At the ML-RPBE level, the (130) surface of ScFeSi2 (space group Pbam) shows a ΔE_O (RPBE) of -1.76 eV. According to ML-r2SCAN+rVV10, amorphous Al67Nb33 oxide (remark: a learned potential made the glass) has a mass density of 3.88 g/cm³. According to ML-r²SCAN, Hf2AuAl2 (space group C2/m) has a B<sub>0</sub> of 136 GPa. At the ML-r2SCAN+rVV10 with HSE06 band edges level, P63/m LaBr3(11-20) on Fm-3m Mg2Sn(110) shows a barrier height for holes going from the film to the substrate of -3.87 eV. At the ML-r²SCAN level, Mn<sub>4</sub>Fe<sub>8</sub>Ni<sub>45</sub>Au<sub>3</sub> intermetallic (space group P4/mmm, #123) shows a predicted energy band gap of 0.00 eV. According to ML-GGA-PBEsol, TaNb<sub>3</sub>Ga<sub>2</sub>O<sub>2</sub> (tantalum niobium gallium oxide) (space group Pm-3m, #221) has a B<sub>0</sub> of 208 GPa. According to ML-HSE, Sr2LaP2 (space group Ibam) has a predicted energy band gap of 0.00 eV. According to an ML model of the study of adsorption in HSE06+D4 (starting from r2SCAN's structures), the (100) surface of C6H16Cl2N12O (space group Cmc21) has a ΔE<sub>ads</sub>(CO) at the HSE06-D4 level of -0.20 eV. According to ML-r2SCAN+rVV10, the (110) surface of Sc<sub>3</sub>MoN (scandium molybdenum nitride) (space group Pm-3m, #221) has a specific surface energy of 1.70 J/m^2. At the ML-r²SCAN level, a neutral vacancy on the oxygen sublattice in LiTa<sub>4</sub>O<sub>8</sub> (lithium tantalum oxide) (space group Cm, #8) (O-rich limit) shows a defect formation enthalpy ΔH<sub>f</sub> of 5.84 eV. According to ML-r²SCAN, amorphous SiO2/HfO2 with an oxide layer of 75% Li and 25% W (remark: a learned potential made the glass; this method failed a lab check; the HfO2 is largely crystalline) has a threshold-voltage change (ΔV<sub>TH</sub>) of -0.804 V. At the ML-r2SCAN+U level, GaNbBr<sub>8</sub> (gallium niobium bromide) (space group C2/m, #12) shows a B<sub>0</sub> of 8.3 GPa. At the ML-r²SCAN level, the (01-11) surface of DyMg<sub>2</sub>S<sub>3</sub> (dysprosium magnesium sulfide) (space group P-3m1, #164) shows a work function φ of 2.63 eV. At the ML-r²SCAN level, ZrNbGa intermetallic (space group Fmmm, #69) shows an E<sub>form</sub> of -0.46 eV/atom. At the ML-r²SCAN level, the (111) surface of Ba<sub>2</sub>MgAu<sub>3</sub> intermetallic (space group Fmmm, #69) shows a work function φ of 2.65 eV. At the ML-r²SCAN level, Sr4Mg6AlZn3In8 (space group I4/mmm) shows a ρ(300 K) of 20.7 uOhm cm. At the ML-r²SCAN level, a-Ga<sub>90</sub>Ti<sub>10</sub> (remark: a learned potential made the glass; the modulus is about 15% above a fully relaxed glass's) shows an E-modulus of 74 GPa. At the ML-HSE06+D3 level, Rb<sub>3</sub>YAg<sub>6</sub>Cl<sub>13</sub> (rubidium yttrium silver chloride) (space group P2/c, #13) shows a predicted energy band gap of 0.00 eV. At the ML-r²SCAN level, amorphous Ca70Ti16La14 (remark: a learned potential made the glass) shows a mass density of 2.34 g/cm³. At the ML-r2SCAN+rVV10 level, triclinic CeNpHg2H4Br16 (space group P-1, No. 2) shows a m<sub>h</sub>* of 11.3 mₑ. According to ML-r2SCAN+rVV10, C10H10N2O6 (space group P-1) has a m<sub>h</sub>* of 6.9 mₑ. According to ML-r2SCAN+rVV10, monolayer antimonene on Ir(110) has an energy per unit area to separate the interface into unrelaxed slabs of 3.72 J/m^2. According to ML-r²SCAN, a neutral vacancy on the copper sublattice in copper(I) selenocyanate (space group R3m, #160) (Cu-rich limit) has a defect formation enthalpy ΔH<sub>f</sub> of 0.29 eV. According to ML-r2SCAN+rVV10, amorphous C33B25N22H20 at 2.270 g/cm³ (remark: a learned potential made the glass) has an E-modulus of 221 GPa.